Surrogate-model predictions

trigonal Ag2F(01-11)/orthorhombic LaRh(010) by ML-predicted r²SCAN+rVV10 -> ideal work of separation 2.3 J/m^2
chalcopyrite AgInTe2(001)/matlockite-type NdOCl(001) by ML-predicted r²SCAN+rVV10 -> ideal work of separation 0.2 J/m^2
I4/mmm MoSi2(001) on R-3m RbHoS2(11-20) by ML-predicted r²SCAN+rVV10 (remark: this method failed a lab check: work of separation) -> ideal work of separation 1 J/m^2
cubic PrH2(110)/cubic MgAl2O4(100) by ML-predicted r²SCAN+rVV10 (remark: this method failed a lab check: work of separation) -> ideal work of separation 1.9 J/m^2
P6/mmm TaB2(10-12) on P63/mmc Sm(0001) by ML-predicted r²SCAN+rVV10 -> ideal work of separation 3.4 J/m^2
Pnma PdSi(111) on P63/mmc MoS2(0001) by ML-predicted r²SCAN+rVV10 (remark: this method failed a lab check: work of separation) -> ideal work of separation 0.8 J/m^2
P6222 NbSi2(10-10) on P63/mmc Re(0001) by ML-predicted r²SCAN+rVV10 -> ideal work of separation 4.4 J/m^2
CuPd(110) on LiAlO2(100) (γ-LiAlO2 structure) by ML-predicted r²SCAN+rVV10 (remark: this method failed a lab check: a work of adhesion's change between two substrates) -> ideal work of separation 0.8 J/m^2
anti-ThCr2Si2-type Gd2BiO2(101)/hexagonal InN(10-10) by ML-predicted r²SCAN+rVV10 (remark: this method failed a lab check: work of separation) -> ideal work of separation 1.3 J/m^2
hexagonal close-packed Os(10-11)/tetragonal Ta2B(211) by ML-predicted r²SCAN+rVV10 -> ideal work of separation 6.2 J/m^2
cubic LiBr(110)/cubic Si(111) by ML-predicted r²SCAN+rVV10 -> ideal work of separation 0.7 J/m^2
In(101) in contact with orthorhombic perovskite-structured NaTaO3(120) by ML-predicted r²SCAN+rVV10 (remark: this method failed a lab check: a work of adhesion's change between two substrates) -> ideal work of separation 0.4 J/m^2
rock-salt ThGe(100)/tetragonal Sr3Ti2O7(001) by ML-predicted r²SCAN+rVV10 (remark: this method failed a lab check: work of separation) -> ideal work of separation 1 J/m^2
Na(110) in contact with scheelite-structured LiYF4(112) by ML-predicted r²SCAN+rVV10 (remark: this method failed a lab check: a work of adhesion's change between two substrates) -> ideal work of separation 0.4 J/m^2
tetragonal Nb4O5(100)/Cu3Au-type VIr3(110) by ML-predicted r²SCAN+rVV10 -> ideal work of separation 4.5 J/m^2
cubic Fe(111)/monoclinic TaSe3(001) by ML-predicted r²SCAN+rVV10 -> ideal work of separation 2.2 J/m^2
hexagonal PtSb(10-11)/body-centered cubic Li(110) by ML-predicted r²SCAN+rVV10 -> ideal work of separation 2.4 J/m^2
hexagonal NbSi2(10-10)/cubic CdTe(110) by ML-predicted r²SCAN+rVV10 (remark: this method failed a lab check: work of separation) -> ideal work of separation 1.4 J/m^2
cubic ScPd3(111)/cubic YPd3(111) by ML-predicted r²SCAN+rVV10 -> ideal work of separation 3.7 J/m^2
hexagonal Nd(0001)/orthorhombic Ag3Sn(001) by ML-predicted r²SCAN+rVV10 -> ideal work of separation 2.2 J/m^2
α-Ga(001)/CsCl-type TiRe(100) by ML-predicted r²SCAN+rVV10 -> ideal work of separation 4.3 J/m^2
cubic TaIr3(111)/hexagonal Ta3AlC2(0001) by ML-predicted r²SCAN+rVV10 -> ideal work of separation 5.9 J/m^2
hexagonal MgB2(0001)/hexagonal Cd(0001) by ML-predicted r²SCAN+rVV10 -> ideal work of separation 1.8 J/m^2
orthorhombic NiSi(001)/D0a Cu3Al(001) by ML-predicted r²SCAN+rVV10 -> ideal work of separation 2.9 J/m^2